Machine-learning estimates, not calculations

| crystal | functional | remark | result |
|---|---|---|---|
| SmRh(100) [Pm3̄m] on a Ti₃AlN(111) [Pm3̄m] substrate | ML-predicted r²SCAN+rVV10 | - | work per unit area to separate the interface into two free surfaces 4.3 J/m^2 |
| Co₂MnGa(110) [Fm3̄m] on a P₂O₅(100) [Pnma] substrate | ML-predicted r²SCAN+rVV10 | this method failed a lab check: work of separation | work per unit area to separate the interface into two free surfaces 0.55 J/m^2 |
| Ti₂O(101̄0) [P3̄m1] on an Au(111) [Fm3̄m] substrate | ML-predicted r²SCAN+rVV10 | - | work per unit area to separate the interface into two free surfaces 4.3 J/m^2 |
| Gd₂BiO₂(101) [I4/mmm] on a SrZnF₄(112) [I4₁/a] substrate | ML-predicted r²SCAN+rVV10 | this method failed a lab check: work of separation | work per unit area to separate the interface into two free surfaces 1.01 J/m^2 |
| InGaN₂(010) [Pmc2₁] [wurtzite (10-10)] on a MgAl₂O₄(111) [Fd3̄m] substrate | ML-predicted r²SCAN+rVV10 | - | work per unit area to separate the interface into two free surfaces 2.68 J/m^2 |
| LaPt₂(110) [Fd3̄m] on a KLaTe₂(112̄0) [R3̄m] substrate | ML-predicted r²SCAN+rVV10 | this method failed a lab check: work of separation | work per unit area to separate the interface into two free surfaces 1.28 J/m^2 |
| Fm-3m ScSb(100) on P21/m Pt6Si5(001) | ML-predicted r²SCAN+rVV10 | - | work per unit area to separate the interface into two free surfaces 2.06 J/m^2 |
| Ag(001) on top of TiO₂(110) (rutile structure) | ML-predicted r²SCAN+rVV10 | this method failed a lab check: a work of adhesion's change between two substrates | reversible work per unit area to separate the interface into two free surfaces 1.07 J/m^2 |
| LaMg₂(111) [Fd3̄m] on a Co₂Al₉(101) [P2₁/c] substrate | ML-predicted r²SCAN+rVV10 | - | work per unit area to separate the interface into two free surfaces 2.8 J/m^2 |
| ThN(100) [Fm3̄m] on a HoRh(100) [Pm3̄m] substrate | ML-predicted r²SCAN+rVV10 | - | work per unit area to separate the interface into two free surfaces 3.11 J/m^2 |
| YPt₂(100) [Fd3̄m] on a Ti₂C(100) [Fd3̄m] substrate | ML-predicted r²SCAN+rVV10 | - | work per unit area to separate the interface into two free surfaces 3.19 J/m^2 |
| GdSb(100) [Fm3̄m] on a W(110) [Im3̄m] substrate | ML-predicted r²SCAN+rVV10 | - | work per unit area to separate the interface into two free surfaces 3.11 J/m^2 |
| Pd₂Ge(101̄0) [P6̄2m] on an InGaO₃(101̄2) [P6₃/mmc] substrate | ML-predicted r²SCAN+rVV10 | this method failed a lab check: work of separation | work per unit area to separate the interface into two free surfaces 1.95 J/m^2 |
| Ti₂GaC(0001) [P6₃/mmc] on an OsAl₂(001) [I4/mmm] substrate | ML-predicted r²SCAN+rVV10 | this method failed a lab check: work of separation | work per unit area to separate the interface into two free surfaces 3.88 J/m^2 |
| ScSb(100) [Fm3̄m] on a Mo₂N(001) [I4₁/amd] substrate | ML-predicted r²SCAN+rVV10 | - | work per unit area to separate the interface into two free surfaces 3.05 J/m^2 |
| Pb(100) [Fm3̄m] on an AlTi₄N₃(0001) [P6₃/mmc] substrate | ML-predicted r²SCAN+rVV10 | - | work per unit area to separate the interface into two free surfaces 2.57 J/m^2 |
| La(0001) [P6₃/mmc] on a V₃Si(111) [Pm3̄n] substrate | ML-predicted r²SCAN+rVV10 | - | work per unit area to separate the interface into two free surfaces 2.94 J/m^2 |
| P-62m TaN(10-10) on P4/mmm NbRu(110) | ML-predicted r²SCAN+rVV10 | - | work per unit area to separate the interface into two free surfaces 4.6 J/m^2 |
| BaMoO₄(112) [I4₁/a] on a Tb₂O₂Te(102) [I4/mmm] substrate | ML-predicted r²SCAN+rVV10 | - | work per unit area to separate the interface into two free surfaces 0.93 J/m^2 |
| SrRuO₃(010) [Pnma] on a Nb(110) [Im3̄m] substrate | ML-predicted r²SCAN+rVV10 | - | work per unit area to separate the interface into two free surfaces 5.4 J/m^2 |
| Ag(111) on WB(110) (α-MoB structure) | ML-predicted r²SCAN+rVV10 | this method has passed no lab check, and failed one on pairs that react | reversible work per unit area to separate the interface into two free surfaces 2.2 J/m^2 |
| NiTe₂(0001) [P3̄m1] on a PbTe(100) [Fm3̄m] substrate | ML-predicted r²SCAN+rVV10 | this method failed a lab check: work of separation | work per unit area to separate the interface into two free surfaces 0.44 J/m^2 |
| Co(0001) on top of LaAlO₃(101̄4) (rhombohedral perovskite structure) | ML-predicted r²SCAN+rVV10 | this method failed a lab check: a work of adhesion's change between two substrates | reversible work per unit area to separate the interface into two free surfaces 1.36 J/m^2 |
| V₂AlC(0001) [P6₃/mmc] on a NiB(010) [Cmcm] substrate | ML-predicted r²SCAN+rVV10 | - | work per unit area to separate the interface into two free surfaces 4.65 J/m^2 |
| Cr(100) [Im3̄m] on a VIr₃(100) [Pm3̄m] substrate | ML-predicted r²SCAN+rVV10 | - | work per unit area to separate the interface into two free surfaces 4.81 J/m^2 |
| MoP(101̄1) [P6̄m2] on a Sc₂Se₃(001) [Fddd] substrate | ML-predicted r²SCAN+rVV10 | this method failed a lab check: work of separation | work per unit area to separate the interface into two free surfaces 1.34 J/m^2 |
| Pd₃Sn(100) [Pm3̄m] on a SrHg(100) [Pm3̄m] substrate | ML-predicted r²SCAN+rVV10 | - | work per unit area to separate the interface into two free surfaces 2.81 J/m^2 |
| HfB₂(112̄0) [P6/mmm] on a CaTi₂O₄(001) [Cmcm] substrate | ML-predicted r²SCAN+rVV10 | - | work per unit area to separate the interface into two free surfaces 2.37 J/m^2 |
| Os(0001) on top of Al-terminated AlB₂(0001) (aluminium diboride structure) | ML-predicted r²SCAN+rVV10 | this method has passed no lab check, and failed one on pairs that react | reversible work per unit area to separate the interface into two free surfaces 4.27 J/m^2 |
| Ti₃InN(100) [Pm3̄m] on a MnIr(110) [P4/mmm] substrate | ML-predicted r²SCAN+rVV10 | - | work per unit area to separate the interface into two free surfaces 4.21 J/m^2 |